Estimated by a model fitted to DFT

{"compound": "alpha-quartz SiO2", "space_group": "P3221", "system": "K on Si's site next to Zr on Si's site", "method": "ML-HSE06", "remark": "shallow levels aren't counted", "ε(0/-1) − E_V [eV]": 1.83}
{"compound": "hexagonal La2O3", "space_group": "P-3m1", "system": "complex of a V_O vacancy and an extra, interstitial Ni atom", "method": "surrogate HSE06", "remark": "shallow levels aren't counted", "+1/0 ionization level above the VBM [eV]": 4.03}
{"compound": "4H-SiC", "system": "nearest-neighbor pair of substitutional In on the C sublattice and Cl replacing a C atom", "method": "ML-HSE06", "remark": "shallow levels aren't counted", "thermodynamic charge transition level (+2/+1) from the valence band [eV]": 2.19}
{"compound": "HfO2", "space_group": "Pca21", "system": "complex of C replacing a Hf atom and F on the O site", "method": "estimated HSE06", "remark": "shallow levels aren't counted", "transition level above valence band (-5/-6) [eV]": 5.92}
{"compound": "hexagonal BN", "system": "In_B-Ni_i complex", "method": "ML-predicted HSE06", "remark": "shallow levels aren't counted", "ε(0/-1) − E_V [eV]": 4.73}
{"compound": "InGaZnO4", "space_group": "P2/m", "system": "vacant In site beside a Fe_In substitution, an ordered alloy", "method": "surrogate HSE06", "remark": "shallow levels aren't counted", "transition level above valence band (-2/-3) [eV]": 1.74}
{"compound": "wurtzite AlN", "space_group": "P63mc", "system": "vacancy left by a missing Al atom paired with the Li-on-Al substitution at nearest-neighbour distance", "method": "ML-estimated HSE06", "remark": "shallow levels aren't counted", "energy of the 0/-1 transition above the valence band top [eV]": 1.67}
{"compound": "HfZrO4", "space_group": "Pc", "system": "single P atom replacing Zr as a nearest neighbour of Sr on the Zr sublattice, an ordered alloy", "method": "ML-HSE06", "remark": "shallow levels aren't counted", "transition level above valence band (+1/-1) [eV]": 1.35}
{"compound": "wurtzite GaN", "system": "substitutional Si on the Ga site with the Cl_i defect as its nearest neighbour", "method": "ML-estimated HSE06", "remark": "shallow levels aren't counted", "+1/0 level, VBM-referenced [eV]": 2.13}
{"compound": "bixbyite In2O3", "space_group": "Ia-3", "system": "Mg_In-O_i complex", "method": "ML-estimated HSE06", "remark": "shallow levels aren't counted", "transition level above valence band (+2/+1) [eV]": 0.23}